Compound & Functional & Remark & Work of separation [J/m²] \\
\hline
tetragonal MnPd(101)/hexagonal Mg(0001) & ML-r²SCAN+rVV10 & this method failed a lab check & 2.34 \\
cubic SrF$_2$(111)/tetragonal Ba$_2$OTe(001) & ML-r²SCAN+rVV10 & this method failed a lab check & 0.33 \\
cubic Ca$_3$SnO(100)/rhombohedral KErTe$_2$(11-20), lattice match 2 & ML-r²SCAN+rVV10 & this method failed a lab check & 0.80 \\
hexagonal Ti(0001)/wurtzite-stannite Cu$_2$HgSiS$_4$(010) & ML-r²SCAN+rVV10 & this method failed a lab check & 3.01 \\
P-3m1 NiTe2(0001) on R-3m SrCN2(01-12) & ML-r²SCAN+rVV10 & this method failed a lab check & 0.34 \\
CsCl-type YAg(110)/trigonal Nd$_2$O$_2$S(0001) & ML-r²SCAN+rVV10 & this method failed a lab check & 1.41 \\
Fm-3m KF(100) on Fm-3m HgF2(111) & ML-r²SCAN+rVV10 & this method failed a lab check & 0.48 \\
rhombohedral KErS$_2$(0001)/orthorhombic In$_4$Se$_3$(010) & ML-r²SCAN+rVV10 & this method failed a lab check & 0.42 \\
rhombohedral Ba$_3$As$_2$O$_8$(0001)/hexagonal MoTe$_2$(0001) & ML-r²SCAN+rVV10 & this method failed a lab check & 0.29 \\
tetragonal FeF$_2$(001)/orthorhombic Ba$_2$ZnAs$_2$(010) & ML-r²SCAN+rVV10 & this method failed a lab check & 1.16 \\
orthorhombic La$_3$TaO$_7$(100)/orthorhombic PtO$_2$(010) & ML-r²SCAN+rVV10 & this method failed a lab check & 1.16 \\
trigonal BaMg$_2$As$_2$(0001)/B3 AlSb(111)B & ML-r²SCAN+rVV10 & this method failed a lab check & 1.11 \\
rhombohedral Ba$_3$Nb$_2$O$_8$(0001)/tetragonal MgSiAs$_2$(100) & ML-r²SCAN+rVV10 & this method failed a lab check & 0.55 \\
Pm-3m ScAl3(110) on I41/amd In2S3(001) & ML-r²SCAN+rVV10 & this method failed a lab check & 1.69 \\
orthorhombic ScAlO$_3$(100)/rutile-type RuO$_2$(100) & ML-r²SCAN+rVV10 & this method failed a lab check & 2.18 \\
high-temperature BaSiO$_3$(001)/cubic VH$_2$(111) & ML-r²SCAN+rVV10 & this method failed a lab check & 0.72 \\
P-3m1 ZrSe2(0001) on R-3m LaSb5O12(10-11) & ML-r²SCAN+rVV10 & this method failed a lab check & 0.29 \\
ε-GaSe(0001)/hexagonal Ba$_4$Ta$_2$O$_9$(10-12) & ML-r²SCAN+rVV10 & this method failed a lab check & 0.25 \\
tetragonal MoSi$_2$(101)/rhombohedral Sb$_2$Te$_3$(0001) & ML-r²SCAN+rVV10 & this method failed a lab check & 0.78 \\
cubic Cu$_3$TaSe$_4$(100)/cubic CdS(100) & ML-r²SCAN+rVV10 & this method failed a lab check & 0.90 \\
cubic TbNiSb(110)/cubic SrS(100) & ML-r²SCAN+rVV10 & this method failed a lab check & 0.83 \\
F-43m GaN(110) on Pm-3m BaSnO3(110) & ML-r²SCAN+rVV10 & this method failed a lab check & 1.75 \\
P-4m2 CdZnTe2(100) [zincblende (110)] on Fm-3m RbBr(100) & ML-r²SCAN+rVV10 & this method failed a lab check & 0.18 \\
P63/mmc SrIn2P2(0001) on P42/mnm TiO2(100) & ML-r²SCAN+rVV10 & this method failed a lab check & 0.96 \\
B1 MgO(100)/trigonal InSiTe$_3$(0001) & ML-r²SCAN+rVV10 & this method failed a lab check & 0.32 \\
orthorhombic PtSi(011)/rhombohedral SrCN$_2$(01-12) & ML-r²SCAN+rVV10 & this method failed a lab check & 1.12 \\
orthorhombic BiVO$_4$(010)/B2 TlCl(100) & ML-r²SCAN+rVV10 & this method failed a lab check & 0.29 \\
F-43m SiC(100) on I4/mmm K2MgH4(001) & ML-r²SCAN+rVV10 & this method failed a lab check & 1.19 \\
Pm-3m SrTl(110) on Pm-3m SrZrO3(100) & ML-r²SCAN+rVV10 & this method failed a lab check & 1.24 \\
orthorhombic AlInN$_2$(010) [wurtzite (10-10)]/trigonal SrMg$_2$Bi$_2$(0001) & ML-r²SCAN+rVV10 & this method failed a lab check & 1.56 \\
cubic SrO(100)/tetragonal Cu$_2$ZnSiTe$_4$(001) & ML-r²SCAN+rVV10 & this method failed a lab check & 0.78 \\
F-43m ZnSe(110) on Pm-3m LaMg(100) & ML-r²SCAN+rVV10 & this method failed a lab check & 1.99 \\